{"compound": "MgSn4As2P4O2", "space_group": "C2/c, #15", "method": "ML-r2SCAN with spin–orbit coupling", "coefficient α of the SOC-induced valence-band spin splitting [eV Å]": 0.0000}